a CuPS₂(112̄0) slab [R3m] (from the bulk band edges) was studied in ML-DFT-HSE06, where its IP equals 5.64 eV.
a K₂Zn(NH₂)₄(11̄1) slab [P1̄] (from the bulk band edges) was studied in ML-DFT-r2SCAN, where its IP equals 3.96 eV.
Within ML-DFT-HSE06, a ZnBe₂Se₂S(310) slab [Imm2] (from the bulk band edges) is found to have an IP of 6.46 eV.
Within ML-r²SCAN+U, a Ba₂In₃Mo₂O₁₀(100) slab [Pm] (from the bulk band edges) is found to have an IP of 4.04 eV.
The (101) surface of In2AlAs3 [I-4m2] (from the bulk band edges) was studied in ML-r²SCAN+rVV10, where its IP equals 5.07 eV.
Within ML-DFT-HSE06, a TmB₃O₆(130) slab [Ibam] (from the bulk band edges) (remark: 4f levels left out) is found to have an IP of 8.14 eV.
Within ML-DFT-HSE06, a Lu₃ScS₆(112̄0) slab [R3] (from the bulk band edges) is found to have an IP of 6.94 eV.
The (010) surface of ScCdPtS3 [P212121] (from the bulk band edges) was studied in ML-DFT-HSE06, where its IP equals 5.98 eV.